Estimated by a model fitted to DFT

cadmium tin phosphide (110) (I-42d) with an AuSn(10-10) (P63/mmc) overlayer; estimated r2SCAN+rVV10 (remark: this method failed a lab check: work of separation); work of separation 1.35 J/m^2
bismuth orthosilicate (110) (I-43d) with a zirconia(110) (Pca21) overlayer; estimated r2SCAN+rVV10; work of separation 1.52 J/m^2
TiRu(110) (Pm-3m) with a dihafnium silicide (211) (I4/mcm) overlayer; estimated r2SCAN+rVV10; work of separation 4.44 J/m^2
PbTi3O7(001) (P21/m) with a nickel nitride (0001) (P6322) overlayer; estimated r2SCAN+rVV10 (remark: this method failed a lab check: work of separation); work of separation 1.67 J/m^2
chromium(111) (Im-3m) with an indium(101) (I4/mmm) overlayer; estimated r2SCAN+rVV10; work of separation 2.58 J/m^2
I4/mmm TiAl3(001) on I4/m Zr5Te4(100); estimated r2SCAN+rVV10; work of separation 1.26 J/m^2
tantalum disilicide (10-11) (P6422) with a Fe3Al2Si4(001) (Cmcm) overlayer; estimated r2SCAN+rVV10; work of separation 3.63 J/m^2
LiC(011) (Immm) with a zirconia(101) (P42/nmc) overlayer; estimated r2SCAN+rVV10; work of separation 0.67 J/m^2
Pd2Ge(10-10) (P-62m) with a SrSn(010) (Cmcm) overlayer; estimated r2SCAN+rVV10; work of separation 1.61 J/m^2
silicon(111) (Fd-3m) with a calcium molybdate (112) (I41/a) overlayer; estimated r2SCAN+rVV10; work of separation 1.47 J/m^2
Pnma BaCO3(100) on P-3m1 MgBe2N2(0001); estimated r2SCAN+rVV10; work of separation 0.6 J/m^2
P-3m1 La2O3(0001) on P-3m1 AgScSe2(10-10); estimated r2SCAN+rVV10; work of separation 1.21 J/m^2
YNiSb(110) (F-43m) with a LiPb(11-20) (R-3m) overlayer; estimated r2SCAN+rVV10 (remark: this method failed a lab check: work of separation); work of separation 1.45 J/m^2
titanium trialuminide (112) (I4/mmm) with an Y4C5(010) (Pbam) overlayer; estimated r2SCAN+rVV10; work of separation 2.4 J/m^2
V3S(100) (I-42m) with a sodium(110) (Im-3m) overlayer; estimated r2SCAN+rVV10; work of separation 1.21 J/m^2
lanthanum oxide (0001) (P-3m1) with a lutetium tantalate (010) (P2/c) overlayer; estimated r2SCAN+rVV10; work of separation 1.32 J/m^2
InGaN2(110) (Pmc21) [wurtzite (10-10)] with a ZrNi3(10-10) (P63/mmc) overlayer; estimated r2SCAN+rVV10 (remark: this method failed a lab check: work of separation); work of separation 2.62 J/m^2
Na3OCl(100) (Pm-3m) with a SrCuAs(0001) (P63/mmc) overlayer; estimated r2SCAN+rVV10; work of separation 1.1 J/m^2
P63/mmc Ta2GaC(0001) on P6/mmm CoSn(20-21); estimated r2SCAN+rVV10; work of separation 4.06 J/m^2
Pm-3m TmTl(100) on Im-3m W(110); estimated r2SCAN+rVV10; work of separation 3.26 J/m^2
P63/mmc C(0001) on Pm-3m LaSn3(111); estimated r2SCAN+rVV10; work of separation 0.37 J/m^2
Fm-3m LaSe(100) on P63/mmc Ta2AlC(0001); estimated r2SCAN+rVV10; work of separation 2.05 J/m^2
zirconium monotelluride (10-10) (P-6m2) with a holmium(10-10) (P63/mmc) overlayer; estimated r2SCAN+rVV10; work of separation 1.82 J/m^2
Pm-3m HoRh(111) on Fm-3m AcH2(111); estimated r2SCAN+rVV10; work of separation 2.12 J/m^2
BiTi8O7(010) (Cmmm) with a tantalum dioxide (100) (P42/mnm) overlayer; estimated r2SCAN+rVV10; work of separation 1.63 J/m^2
yttrium(0001) deposited on sodium tantalate (010); estimated r2SCAN+rVV10 (remark: this method failed a lab check: a work of adhesion's change between two substrates); work of separation 1.25 J/m^2
copper germanium sulfide (010) (Cc) with a Ba3W2O9(01-12) (R-3c) overlayer; estimated r2SCAN+rVV10; work of separation 0.68 J/m^2
lutetium tantalate (010) (P2/c) with a tungsten(110) (Im-3m) overlayer; estimated r2SCAN+rVV10 (remark: this method failed a lab check: work of separation); work of separation 1.15 J/m^2
CuAl(001) (C2/m) with a nickel monoboride (010) (Cmcm) overlayer; estimated r2SCAN+rVV10; work of separation 3.6 J/m^2
nickel arsenide (10-10) (P63/mmc) with a tantalum diboride (10-11) (P6/mmm) overlayer; estimated r2SCAN+rVV10; work of separation 1.79 J/m^2
magnesium stannide (110) (Fm-3m) with a gallium arsenide (110) (F-43m) overlayer; estimated r2SCAN+rVV10; work of separation 0.77 J/m^2
Fm-3m KBr(100) on R-3m CdCl2(0001); estimated r2SCAN+rVV10; work of separation 0.17 J/m^2